Estimates for ideal, clean interfaces

* BaAgSb (11-20) [P63/mmc]/CaCd2Sb2 (0001) [P-3m1] stack: ML-predicted r²SCAN+rVV10 work of separation (WoS) 0.99 J m-2